These calculated values have been blurred a little, so none is exact

Formula, Space group, System, Method, Remark, Complex binding energy (positive means attraction) for B_{C} (q = 0) + Sc_{Si} (q = 0) -> (B_{C}-Sc_{Si}) (q = 0) [eV]
4H-SiC, P63mc, B on C's site next to Sc on Si's site, approximate HSE06 hybrid DFT, B_C–Sc_Si can rearrange into a lower defect, 1.77